Neural-network predictions for possibly hypothetical materials (not simulated directly)

[ML-r2SCAN+rVV10 with HSE06 band edges] P-3m1 MgBr2(0001)/Immm RbO(001) interface: valence offset (film less substrate) = -4.82 eV
[ML-r²SCAN] Ca2Eu2IrPtRh2N2 (0001) (P3): surface energy = 1.13 J/m2
[ML-HSE] a-Se0.56Si0.35Sb0.09 (remark: a learned potential made the glass): estimated gap without tail states = 2.44 eV
[ML-r²SCAN] MoW on amorphous Al2O3 (remark: a learned potential made the glass): unrelaxed work of separation = 2.34 J/m²
[ML-HSE06 with spin–orbit coupling] Zn0.1875Cd0.8125S0.625Se0.375/Al0.375Ga0.625As0.75Sb0.25 (substrate: GaAs(001)) (remark: this method failed a lab check): hole barrier from the first layer into the second = -1.31 eV
[ML-r2SCAN+rVV10] Na2CuSbS4 (I-42m): hole mass = 1.69 m_e
[ML-r2SCAN+rVV10 with HSE06 band edges] C2/m TaSb2(001) on P21/c Ba2TiO4(001), fit 2 (remark: this method failed a lab check): electron barrier = 1.84 eV
[ML-HSE06 with spin–orbit coupling] Ge0.75Si0.25/Ge0.28125Si0.71875 (substrate: Ge(001)) (remark: this method failed a lab check): electron barrier from the first layer into the second = -0.48 eV
[ML-r²SCAN] Zr in Al at 900 K: free energy of segregation to grain boundaries = -0.42 eV
[an ML model of a dielectric-dependent hybrid with spin–orbit coupling] β-Ga1.5In0.5O3/β-Ga1.75Al0.25O3 (substrate: β-Al0.75Ga1.25O3(001)) (remark: this method failed a lab check): electron barrier from the first layer into the second = 0.62 eV
[ML-r²SCAN] TiZr2Sb3 (Cmcm): bulk modulus = 99 GPa
[ML-r²SCAN] Ru5Si3 (P-1): mean linear thermal expansion at 300 K = 6.8 ppm/K
[ML-r²SCAN] Ti2Zr5B4P4 (10-17) (R3m): surface energy = 2.09 J/m2
[ML-r²SCAN] Y5Tl3 (I4/mcm): bulk modulus = 58 GPa
[an ML model of the study of adsorption in HSE06 (starting from r2SCAN's structures)] Tl2MoSe4 (11-21) (P-62m): adsorption energy of CO by HSE06 = -0.35 eV
[ML-r2SCAN+rVV10 with HSE06 band edges] 1L-MoSe2/Ni(100) (remark: this method failed a lab check): electron barrier = 0.83 eV